Approximate values from a learned model for materials that may not exist

ML-r²SCAN+rVV10 with HSE06 band edges run on film of Co(0001) on KBr(110) finished: Schottky barrier to the conduction band = 2.1 eV